Al3Sc (111) on top of B-ended CuAl2-structured W2B (001); ML-r2SCAN+rVV10 (remark: this method failed a lab check); work of separation: 3.3 J/m²
Pt (001) on top of spinel-structured MgGa2O4 (001); ML-r2SCAN+rVV10 with HSE06 band edges; electron barrier: 2.2 eV
zinc-blende aluminum nitride, (310) surface; ML-r2SCAN+rVV10; ionization energy: 5.2 eV
BaZnO2 (10-10) [P3121]/MgSb2O6 (001) [P42/mnm] interface; ML-r2SCAN+rVV10 (remark: this method failed a lab check); work of separation: 2.4 J/m²